| crystal | space group | theory | remark | result |
|---|---|---|---|---|
| CaLa3Pd8 | R3m, No. 160 | ML-HSE06 | - | estimated VBM–CBM gap 0.00 eV |
| TiN(001) deposited on Ta2Si(101) (CuAl2 type) | - | ML-r2SCAN+rVV10 | this method failed a lab check | reversible work per unit area to separate the interface into two free surfaces 2.73 J/m² |
| Mg5MnNi2O12P2 | R-3, No. 148 | ML-r2SCAN+U | without LO-TO splitting | highest Γ-point phonon frequency 957 1/cm |
| Ni2In–diamond(100) interface | - | ML-r2SCAN with HSE06 band edges | this method failed a lab check | barrier height Φ_Bn 4.35 eV |